Machine-learning estimates, not calculations

Compound	Case	Functional	Binding energy (positive if they attract) (Si_i(+2) + vanadium_i(+1) → Si_i–vanadium_i(+3)) [eV]
4H-SiC	complex of the vanadium interstitial and a Si interstitial	ML-DFT-HSE06	0.34